Estimated by a model fitted to DFT

compound, theory, remark, ideal work of separation [J m⁻²]
LaRh₂ (110) (Fd-3m)/LaCu₂ (10-11) (P6/mmm) interface, ML-r2SCAN+rVV10, -, 2.8
MgO (100) (Fm-3m)/OsP₂ (101) (Pnnm) interface, ML-r2SCAN+rVV10, -, 0.8
Im-3m K(110) on F-43m NbFeSb(100), ML-r2SCAN+rVV10, this method failed a lab check: work of separation, 0.9
V (100) (Im-3m)/FeNi₃ (110) (Pm-3m) interface, ML-r2SCAN+rVV10, -, 4.8
Cmce LaOS(110) on P63mc CdSe(10-10), ML-r2SCAN+rVV10, -, 0.7
CaAg (010) (Cmcm)/NiGe (101) (Pnma) interface, ML-r2SCAN+rVV10, -, 2.1
ErAs (100) (Fm-3m)/TiO (20-1) (C2/m) interface, ML-r2SCAN+rVV10, -, 1.9
Pd (111)–X1 oxyorthosilicate-type La₂SiO₅ (−101) interface, ML-r2SCAN+rVV10, this method failed a lab check: a work of adhesion's change between two substrates, 1.2
YH₂ (110) (Fm-3m)/WSi₂ (001) (I4/mmm) interface, ML-r2SCAN+rVV10, -, 2.2
ScPt₃ (110) (Pm-3m)/Si (110) (Fd-3m) interface, ML-r2SCAN+rVV10, this method failed a lab check: work of separation, 4.3
SrH₂ (011) (Pnma)/Cu₂ZnGeSe₄ (101) (I-42m) interface, ML-r2SCAN+rVV10, -, 1
Ag₂F (01-11) (P-3m1)/Zn₂SnO₄ (101) (Imma) [spinel (111)] interface, ML-r2SCAN+rVV10, this method failed a lab check: work of separation, 1.2
TiRu (110) (Pm-3m)/Mg₃NF₃ (100) (Pm-3m) interface, ML-r2SCAN+rVV10, this method failed a lab check: work of separation, 1.7
LuS (100) (Fm-3m)/SrPd₂ (100) (Fd-3m) interface, ML-r2SCAN+rVV10, -, 2.1
Pd₇Se₄ (100) (P2₁2₁2)/Au (100) (Fm-3m) interface, ML-r2SCAN+rVV10, -, 2.1
Pnma Ni2Si(001) on P42/nmc HfO2(100), ML-r2SCAN+rVV10, this method failed a lab check: work of separation, 2.5
Ag (001)–rock salt-type LiF (110) interface, ML-r2SCAN+rVV10, this method failed a lab check: a work of adhesion's change between two substrates, 0.5
GeO₂ (100) (P4₂/mnm)/AlSb (100) (F-43m) interface, ML-r2SCAN+rVV10, -, 1.2
MgCN₂ (11-20) (R-3m)/BN (0001) (P6₃/mmc) interface, ML-r2SCAN+rVV10, -, 0.3
I-42m Cu2WS4(001) on C2/m As2Te3(001), ML-r2SCAN+rVV10, -, 0.3
Fe₃Si (110) (Fm-3m)/Cu₃TaSe₄ (110) (P-43m) interface, ML-r2SCAN+rVV10, this method failed a lab check: work of separation, 1.2
SrF₂ (110) (Fm-3m)/Sr₂In₂O₅ (100) (Ima2) interface, ML-r2SCAN+rVV10, -, 1
Ru (10-10) (P6₃/mmc)/CaSnF₆ (01-12) (R-3) interface, ML-r2SCAN+rVV10, this method failed a lab check: work of separation, 0.7
Ti₅Si₄ (101) (P4₁2₁2)/Ca₄Bi₂O (001) (I4/mmm) interface, ML-r2SCAN+rVV10, this method failed a lab check: work of separation, 1.2
TiGa₃ (001) (I4/mmm)/W (100) (Pm-3n) interface, ML-r2SCAN+rVV10, -, 4.6
ScTe (10-10) (P6₃/mmc)/RbSmS₂ (0001) (R-3m) interface, ML-r2SCAN+rVV10, this method failed a lab check: work of separation, 0.3
Ba₂Nb₅O₉ (001) (P4/mmm)/TbMg (100) (Pm-3m) interface, ML-r2SCAN+rVV10, -, 2.5
Pd (110) (Fm-3m)/Ga₂AsP (112) (P-4m2) [zincblende (110)] interface, ML-r2SCAN+rVV10, this method failed a lab check: work of separation, 3.1
I41/amd YVO4(110) on F-43m CuI(110), ML-r2SCAN+rVV10, -, 0.3
TiAl₃ (112) (I4/mmm)/CoSn₂ (101) (I4/mcm) interface, ML-r2SCAN+rVV10, -, 2.1
Y₂O₃ (110) (Ia-3)/Cu₃VS₄ (110) (P-43m) interface, ML-r2SCAN+rVV10, -, 1.1
TiIr₃ (100) (Pm-3m)/Mo (110) (Im-3m) interface, ML-r2SCAN+rVV10, -, 5.9